| Crystal | Space group | Method | Energy of formation [eV per atom] |
|---|---|---|---|
| O5 Y3 | Cmcm | ML-DFT (r2SCAN) | -3.60 |